Estimates for ideal, clean interfaces

Sr2Ta2O7(010) (Cmcm) covered by ScSe(100) (Fm-3m) was studied in estimated r2SCAN+rVV10 (remark: this method failed a lab check: work of separation), where its work of separation equals 1.23 J/m2.
Within estimated r2SCAN+rVV10, P4/mmm PdHg(110) on R-3m Bi(01-12) is found to have a work of separation of 1.17 J/m2.
RbHoSe2(0001) (R-3m) covered by NdGa2(10-11) (P6/mmm) was studied in estimated r2SCAN+rVV10 (remark: this method failed a lab check: work of separation), where its work of separation equals 0.34 J/m2.
Ag(110) (Fm-3m) covered by SrPd2(111) (Fd-3m) was studied in estimated r2SCAN+rVV10, where its work of separation equals 1.8 J/m2.